Calculated results with some random noise added

formula; symmetry; case; method; remark; Eb (EF = Ev + Eg/2, positive = bound) [eV]
monoclinic HfO2; #14; Nb_Hf-N_i; approximate HSE06; "Nb_Hf–N_i can rearrange into a lower defect; N_i can rearrange into a lower defect"; 0.69